ML estimates (not calculations).

ML-r2SCAN+rVV10 with HSE06 band edges run on BaMg2P2(0001) (P-3m1) with a SnS2(0001) (P-3m1) overlayer finished: valence offset (film less substrate) = -1.73 eV
ML-r2SCAN+rVV10 with HSE06 band edges run on SnO2(100) (P42/mnm) with a KCl(110) (Fm-3m) overlayer, lattice match 3 finished: valence offset (film less substrate) = -0.06 eV
ML-r2SCAN+rVV10 with HSE06 band edges run on Immm RbO(001) on Pnma YCuS2(001), fit 2 finished: valence offset (film less substrate) = 1.69 eV
ML-r2SCAN+rVV10 with HSE06 band edges run on La2O3(0001) (P-3m1) with a ZrO2(100) (P42/nmc) overlayer finished: valence offset (film less substrate) = -0.44 eV
ML-r2SCAN+rVV10 with HSE06 band edges run on InAs(110) (F-43m) with an InS(100) (Pnnm) overlayer finished: valence offset (film less substrate) = -1.43 eV
ML-r2SCAN+rVV10 with HSE06 band edges run on BN(110) (F-43m) with a SrF2(110) (Fm-3m) overlayer finished: valence offset (film less substrate) = -3.40 eV
ML-r2SCAN+rVV10 with HSE06 band edges run on Sb2Te3(0001) (R-3m) with a MoS2(0001) (R3m) overlayer finished: valence offset (film less substrate) = -0.80 eV
ML-r2SCAN+rVV10 with HSE06 band edges run on MoS2(0001) (P63/mmc) with a GaP(100) (F-43m) overlayer, lattice match 2 finished: valence offset (film less substrate) = 0.68 eV
ML-r2SCAN+rVV10 with HSE06 band edges run on RuSi(100) (P213) with a CuBSe2(101) (I-42d) overlayer finished: valence offset (film less substrate) = -0.31 eV
ML-r2SCAN+rVV10 with HSE06 band edges run on SrWO4(001) (I41/a) with a RbBr(100) (Fm-3m) overlayer finished: valence offset (film less substrate) = 1.03 eV
ML-r2SCAN+rVV10 with HSE06 band edges run on SnO2(100) (P42/mnm) with a BeS(110) (F-43m) overlayer, lattice match 2 finished: valence offset (film less substrate) = 2.11 eV
ML-r2SCAN+rVV10 with HSE06 band edges run on Fm-3m KH(100) on I4/mcm AgAuF4(110) finished: valence offset (film less substrate) = 0.75 eV
ML-r2SCAN+rVV10 with HSE06 band edges run on RbNdO2(10-14) (R-3m) with a TlBr(110) (Pm-3m) overlayer (remark: 4f levels left out) finished: valence offset (film less substrate) = 0.21 eV
ML-r2SCAN+rVV10 with HSE06 band edges run on Rb2PtS2(011) (Immm) with a RbHoS2(11-20) (R-3m) overlayer, lattice match 2 (remark: 4f levels left out) finished: valence offset (film less substrate) = -1.08 eV
ML-r2SCAN+rVV10 with HSE06 band edges run on I4/m XeIF7(001) on Fm-3m PbSe(111) finished: valence offset (film less substrate) = -3.85 eV
ML-r2SCAN+rVV10 with HSE06 band edges run on SrZn2P2(0001) (P-3m1) with a LaYO3(001) (Pnma) overlayer finished: valence offset (film less substrate) = -2.53 eV
ML-r2SCAN+rVV10 with HSE06 band edges run on RbDyO2(0001) (R-3m) with a KZnF3(110) (Pm-3m) overlayer (remark: 4f levels left out) finished: valence offset (film less substrate) = -5.20 eV
ML-r2SCAN+rVV10 with HSE06 band edges run on Ba2ZrS4(001) (I4/mmm) with a PbF2(110) (Fm-3m) overlayer finished: valence offset (film less substrate) = -2.08 eV
ML-r2SCAN+rVV10 with HSE06 band edges run on In2Se3(001) (I41/amd) with a KPrTe2(10-14) (R-3m) overlayer (remark: 4f levels left out) finished: valence offset (film less substrate) = 0.67 eV
ML-r2SCAN+rVV10 with HSE06 band edges run on Ta2O5(110) (C2/c) with a RbHoS2(11-20) (R-3m) overlayer (remark: 4f levels left out) finished: valence offset (film less substrate) = 2.01 eV
ML-r2SCAN+rVV10 with HSE06 band edges run on BaS(100) (Fm-3m) with a GaPO4(0001) (P3121) overlayer finished: valence offset (film less substrate) = -2.52 eV
ML-r2SCAN+rVV10 with HSE06 band edges run on Ca3WO6(10-1) (P21/c) with a KCl(100) (Fm-3m) overlayer finished: valence offset (film less substrate) = -1.18 eV
ML-r2SCAN+rVV10 with HSE06 band edges run on KTaO3(110) (Pm-3m) with a RbHoSe2(0001) (R-3m) overlayer (remark: 4f levels left out) finished: valence offset (film less substrate) = 3.70 eV
ML-r2SCAN+rVV10 with HSE06 band edges run on F-43m InSb(110) on Fm-3m SrS(100) finished: valence offset (film less substrate) = 1.63 eV